{"formula": "Ca₂GdInO₅", "sg": "Cmc2₁, No. 36", "xc": "ML-DFT (r2SCAN)", "hole mass [m_e]": 3.03}
{"formula": "C₈H₁₅NO₆ (100) surface", "sg": "P2₁, No. 4", "case": "from the bulk band edges", "xc": "ML-hybrid DFT (HSE06)", "ionization potential [eV]": 6.83}
{"formula": "bilayer of Nb₂GeSe₄", "xc": "ML-r²SCAN+rVV10", "remark": "this method failed a lab check", "work of separation [J/m²]": 0.340}
{"formula": "SrBe₃S₄", "sg": "P6̄2c, No. 190", "xc": "ML-hybrid DFT (HSE06)", "electronic permittivity": 4.62}